# Output of a DFT surrogate

ML-r²SCAN shifted to the HSE06 gap run on BaZnO2 (Pnma) finished: refractive index at long wavelengths = 1.92
ML-r²SCAN+rVV10 shifted to the HSE06 gap run on Cs₉FeBi₂Sb₄Pd₂ (#166) finished: refractive index at long wavelengths = 2.83
ML-r²SCAN+rVV10 shifted to the HSE06 gap run on C₁₀H₁₂N₂O₅S (#4) finished: refractive index at long wavelengths = 1.70
ML-r²SCAN+rVV10 shifted to the HSE06 gap run on Cs₆K₃Rb₃Sc₄Ag₂Bi₆ (#11) finished: refractive index at long wavelengths = 2.74
ML-r²SCAN shifted to the HSE06 gap run on strontium lead neptunium oxide Sr₂PbNpO₆ (#149) finished: refractive index at long wavelengths = 2.11
ML-r²SCAN+U shifted to the HSE06 gap run on lithium barium copper fluoride LiBaCuF₆ (#149) finished: refractive index at long wavelengths = 1.550
ML-r²SCAN+rVV10 shifted to the HSE06 gap run on C₁₁H₁₄ClHfOS (#4) finished: refractive index at long wavelengths = 1.81
ML-r²SCAN shifted to the HSE06 gap run on CaCuTe2Cl11F2 (Aea2) finished: refractive index at long wavelengths = 1.94
ML-r²SCAN+rVV10 shifted to the HSE06 gap run on PdGeS3 (C2/m) finished: refractive index at long wavelengths = 2.66
ML-r²SCAN+rVV10 shifted to the HSE06 gap run on F₁₁H₁₀Br₂Se₂ (#2) finished: refractive index at long wavelengths = 1.69
ML-r²SCAN shifted to the HSE06 gap run on LiMg4P3 (R-3m) finished: refractive index at long wavelengths = 2.72
ML-r²SCAN+U+rVV10 shifted to the HSE06 gap run on Mn3Tl17Br28 (P21/c) finished: refractive index at long wavelengths = 2.18
ML-r²SCAN+U+rVV10 shifted to the HSE06 gap run on C₆H₈FeRbN₃O₁₀ (#13) finished: refractive index at long wavelengths = 1.82
ML-r²SCAN+rVV10 shifted to the HSE06 gap run on Ga₃GeSbAs₂ (#31) finished: refractive index at long wavelengths = 3.63
ML-r²SCAN+U+rVV10 shifted to the HSE06 gap run on HgUBr6 (C2/m) finished: refractive index at long wavelengths = 1.99
ML-r²SCAN shifted to the HSE06 gap run on Zn₂MoO₄(SeO₃)₂ (#62) finished: refractive index at long wavelengths = 1.90
ML-r²SCAN+U shifted to the HSE06 gap run on TaW₃O₁₂(NO₂) (#5) finished: refractive index at long wavelengths = 2.11
ML-r²SCAN+rVV10 shifted to the HSE06 gap run on TlSrBiTeO₆ (#216) finished: refractive index at long wavelengths = 2.27
ML-r²SCAN+rVV10 shifted to the HSE06 gap run on Sr₄Ca₂Zn₃As₃N₃ (#38) finished: refractive index at long wavelengths = 2.80
ML-r²SCAN shifted to the HSE06 gap run on Bi3Ga5O12 (Ia-3d) finished: refractive index at long wavelengths = 2.19
ML-r²SCAN shifted to the HSE06 gap run on MgC2O4 (P21/c) finished: refractive index at long wavelengths = 1.65
ML-r²SCAN shifted to the HSE06 gap run on YSc2O4Br (P-1) finished: refractive index at long wavelengths = 1.94
ML-r²SCAN+rVV10 shifted to the HSE06 gap run on C₇H₁₂CuN₅S₃ (#11) finished: refractive index at long wavelengths = 1.79
ML-r²SCAN shifted to the HSE06 gap run on K₃RbSiO₄ (#4) finished: refractive index at long wavelengths = 1.580